ML-r²SCAN+rVV10 gives ZnNa2Se2 in P-3m1 a m_e* of 0.21 m₀.

ML-HSE06 predicts that Mg4ZnO5 (magnesium zinc oxide) in P2/m, no. 10 has a predicted band gap E_g of 5.3 eV.

ML-r²SCAN+rVV10 predicts that a-Sb0.07Te0.71Se0.22 (remark: a learned potential made the glass) has an E_form of 0.1 eV per atom.

ML-r²SCAN with HSE06 band edges predicts that a film of Er2Pt on Si(110), with segregated Sc (remark: this method failed a lab check; 4f levels left out) has a Schottky barrier to the conduction band of 0.4 eV.

ML-r²SCAN predicts that Mn5Ge2 in Ibam has an electrical resistivity at 300 K of 101 μΩ·cm.

ML-RPBE predicts that the (103) surface of Yb6Pr24Mg7Fe23Mo in P4/mmm has a ΔE_OH* (RPBE) of -1.9 eV.

ML-r²SCAN with HSE06 band edges predicts that a film of Co2Si on F-terminated diamond(111) (remark: this method failed a lab check) has a Schottky barrier to the conduction band of 0.9 eV.

ML-r²SCAN+rVV10 with HSE06 band edges gives the Al2O3(11-23) (R-3c)/Dy2O2Te(103) (I4/mmm) interface (remark: 4f levels left out) a valence-band edge of Al2O3 above that of Dy2O2Te of -3.6 eV.

ML-r²SCAN+D3 gives a-Al0.08Ge0.16Te0.4S0.36 (remark: a learned potential made the glass) a predicted electronic gap not counting tail states of 1.3 eV.

ML-r²SCAN+rVV10 with HSE06 band edges predicts that Fm-3m KF(100) on P63mc ZnO(10-10) has a valence-band edge of KF above that of ZnO of -3.1 eV.

ML-r²SCAN+rVV10 predicts that H7C5N2O4 in Pna21 has a m_e* of 8 m₀.

ML-r²SCAN gives the (3 1 0) surface of PdB3 (palladium boride) in C2/m, no. 12 an electron work function of 5.1 eV.

ML-r²SCAN+rVV10 predicts that the (1 3 1) surface of NaCu2Br3 (sodium copper bromide) in Cmcm, no. 63 (from the bulk band edges) has an E_vac − E_VBM of 5.2 eV.

ML-HSE06 gives Br3 Ir2 O3 in Pmmm, no. 47 a formation energy per atom of -0.4 eV per atom.

ML-r²SCAN predicts that amorphous In74Ge26 oxide (remark: a learned potential made the glass) has an ε(0) of 14.

ML-PBEsol gives As6Ga in R-3m an electrical resistivity at 300 K of 42 μΩ·cm.

ML-r²SCAN+rVV10 predicts that Ta(110) (Im-3m) grown on Ba2BiSbO6(10-14) (R-3) (remark: this method failed a lab check) has an interfacial work of separation of 3.5 J/m².

ML-r²SCAN+D3 gives amorphous Ge18Ga23Se45Te14 (remark: a learned potential made the glass) a predicted electronic gap not counting tail states of 1.6 eV.

ML-r²SCAN predicts that SiO2/HfO2 (amorphous, oxide dipole layer with Ra/Zr = 50/50) (remark: a learned potential made the glass; this method failed a lab check; the HfO2 is largely crystalline) has a threshold voltage shift ΔV_th of -0.74 V.

ML-r²SCAN predicts that a-Ta0.44Si0.42Y0.07Ti0.07O2.185 (remark: a learned potential made the glass) has a predicted E_g including tail states of 3.6 eV.

ML-r²SCAN gives Ba8Cu in P-62m a formation energy per atom of 0.0 eV per atom.

ML-PBE0 gives AcZrTaO6 in P312 a predicted band gap E_g of 6.7 eV.

ML-r²SCAN+rVV10 gives 1L-MoS2/ZrSiS a rigid work of separation of 0.3 J/m².

ML-r²SCAN+rVV10 with HSE06 band edges gives 1L-PtTe2/In(101) (remark: this method failed a lab check) a Schottky barrier to the conduction band of 0.6 eV.

ML-r²SCAN+rVV10 gives the (0 1 0) surface of Th-Au-Pt compound Th4AuPt3 in Cmcm, no. 63 an electron work function of 3.2 eV.

ML-r²SCAN predicts that the Mn-Ni-Pd-Rh compound Mn2NiPd3Rh3 in R3, no. 146 has a shear modulus μ of 75 GPa.

ML-RPBE gives the (1 0 1) surface of Cu3 N5 Ti4 W9 Zr2 in P2/m, no. 10 a ΔE_CO* (RPBE) of -2.2 eV.

ML-r²SCAN with HSE06 band edges gives a film of NbZn3 on β-Ga2O3(100) (remark: this method failed a lab check) a Schottky barrier to the conduction band of 0.5 eV.

ML-r²SCAN+rVV10 gives SbBrH3F6 in C2/c a formation energy per atom of -1.7 eV per atom.

ML-r²SCAN predicts that Ba3 Cl8 F4 Sn3 in P222_1, no. 17 has a m_e* of 1.3 m₀.

ML-r²SCAN+rVV10 with HSE06 band edges predicts that Al(001) on SiO2(100) (rutile structure) has a Schottky barrier to the conduction band of 2.3 eV.

ML-PBEsol predicts that the (01-11) surface of Sc-Pd-Au compound ScPd3Au3 in P3m1, no. 156 has a surface energy per unit area of 1.4 J/m².